Surrogate-model predictions for materials that may not exist (not calculations):

When InAsO4 in Pnnm is calculated with ML-r2SCAN, the hole eff. mass is 2.9 m_0.
We ran ML-r2SCAN+rVV10 on MgAl2Te4 in P4mm and found that its hole eff. mass is 0.8 m_0.
When Ba2MgAsP in C2/m (carriers: holes) is calculated with ML-HSE06 with spin-orbit coupling where it matters, averaged at 300 K, over all directions, the average hole effective mass (HSE06) is 0.8 m_0.
When Fr2KTl4Sn2Br8Cl3 in I4mm is calculated with ML-r2SCAN+rVV10, the hole eff. mass is 0.27 m_0.
When LiInI2 in Pnma is calculated with ML-r2SCAN+rVV10, the hole eff. mass is 1.0 m_0.
We ran ML-r2SCAN on Cs2TcO3F3 in R3m and found that its hole eff. mass is 21 m_0.
When C16H18ClNO2S in P-1 is calculated with ML-r2SCAN+rVV10, the hole eff. mass is 12 m_0.
We ran ML-r2SCAN on Y3SbO7 in P4_2/mnm and found that its hole eff. mass is 1.8 m_0.
When C11H7ClIr4O in P-1 is calculated with ML-r2SCAN+rVV10, the hole eff. mass is 4 m_0.
We ran ML-r2SCAN on lanthanum oxyselenide in P-3m1 and found that its hole eff. mass is 1.2 m_0.
When Hg3SnSe2F6 in P-3m1 is calculated with ML-r2SCAN+rVV10, the hole eff. mass is 3 m_0.
We ran ML-r2SCAN+rVV10 on AgHBr2 in P3_221 and found that its hole eff. mass is 1.7 m_0.
When NaAgSe2 in Ibam is calculated with ML-r2SCAN, the hole eff. mass is 0.7 m_0.
We ran ML-r2SCAN+U on Ca2NiWO6 in C2/m and found that its hole eff. mass is 2.9 m_0.
When C13H13NO2S in P2_1 is calculated with ML-r2SCAN+rVV10, the hole eff. mass is 9 m_0.
When WO2(SeO3) in Cc is calculated with ML-r2SCAN, the hole eff. mass is 2.1 m_0.